{"formula": "VCoIn", "sg": "Imma", "xc": "ML-r2SCAN", "predicted energy band gap [eV]": 0.00}